formula, symmetry, theory, spin splitting ΔEVB [meV]
AgTlAl₂S₄, I-42m, ML-r²SCAN+SOC, 1.54
RbBiF₄, Ama2, ML-r²SCAN+SOC, 5.35